Machine-learning estimates for possibly hypothetical materials (not calculations):

CoPt(001) (P4/mmm)/ScTaO₄(110) (P2/c) stack / ML-r²SCAN+rVV10 with HSE06 band edges (remark: this method failed a lab check) / electron injection barrier: 1.67 eV
Zr (P63/mmc), dilute Se solute / ML-r²SCAN / solution energy relative to the elemental solute: -1.16 eV